formula & symmetry & case & theory & remark & result \\
\hline
K6MnBr8 & Fm-3m & - & ML-r2SCAN+U+rVV10 & - & effective mass of electrons 0.45 m_0 \\
ScAl2 & P6422 & Al and Sc on each other's sites, charge: 0 & ML-r²SCAN & - & swap energy ΔE_swap for two nearby atoms 2.39 eV \\
YNi2B2 & C2/c & - & ML-r²SCAN & - & B0 171 GPa \\
B2Nb5Au & I4/mmm & - & ML-r²SCAN & - & predicted energy gap 0.00 eV \\
amorphous Si67Ga25Nb8 oxide & - & - & ML-r2SCAN+rVV10 & a learned potential made the glass & Young's modulus (Y) 61 GPa \\
Y3ZrCr4P6O28 & C2 & - & ML-r2SCAN+U & - & effective mass of electrons 15.0 m_0 \\
SrAgInS3 & P21/m & - & ML-r²SCAN & - & effective mass of electrons 0.29 m_0 \\
(311)-oriented Ba2AlSbO6 surface & Fm-3m & from the bulk band edges & ML-HSE06 & - & E_vac − E_VBM 5.87 eV \\
(110)-oriented In2NbIr surface & Fm-3m & - & ML-RPBE & - & energy of nitrogen adsorption with the revised Perdew–Burke–Ernzerhof (RPBE) functional -0.96 eV \\
GaSb/InP0.875Sb0.125 on InP(110) & - & - & ML-HSE06+SOC & this method failed a lab check & valence band offset Ev(GaSb) − Ev(InP0.875Sb0.125) 0.94 eV \\
Ni3B on Si(001), with segregated Ir & - & - & ML-r2SCAN with HSE06 band edges & this method failed a lab check & electron barrier height 0.65 eV \\
(10-12)-oriented ZrNb2VB8 surface & P6/mmm & - & an ML model of the study of adsorption in HSE06+D4 (starting from r2SCAN's structures) & - & hydrogen adsorption energy E_ads at the HSE06-D4 level -0.88 eV \\
NbPt4Cl & P-1 & - & ML-HSE06 & - & predicted energy gap 0.00 eV \\
NaIn5S8 & F-43m & - & ML-r2SCAN+rVV10 & - & E_f -0.85 eV per atom \\
HfSn3O8 & P2/c & - & ML-r²SCAN & without LO-TO splitting & top zone-centre optical mode 766 1/cm \\
cubic Pt(100) on an orthorhombic Ba3P4(110) substrate & - & - & ML-r2SCAN+rVV10 & this method failed a lab check & ideal work of separation 2.71 J/m2 \\
MgPt2In2 & Pmmn & - & ML-r²SCAN & - & E_f -0.67 eV per atom \\
(111)-oriented Sc4Au3Zn3 surface & P4/mmm & - & ML-r²SCAN & - & work function φ 3.61 eV \\
Mg4Ru5Ir & P4/mmm & - & ML-r²SCAN & - & unscreened plasma frequency 5.40 eV \\
La(SeO4)Cl & C2/m & - & ML-r²SCAN & - & E_f -1.95 eV per atom \\
As in the Mo matrix (T = 650 K) & - & - & ML-r²SCAN & - & segregation free energy at grain boundaries (ΔF_seg) -1.22 eV \\
CeRhCd2 & Cmcm & - & ML-r²SCAN & - & shear modulus 26.9 GPa \\
Mg2TaV4GaO16 & Cm & - & ML-r²SCAN & - & effective mass of electrons 4.2 m_0 \\
BaYCuSe3 & Cmcm & H interstitial & an ML model of the study of a defect (r2SCAN, against HSE06's band edges) & further charges may be stable & energy of formation of the defect with the Fermi energy at the gap centre, in the growth limit that favours it 1.89 eV \\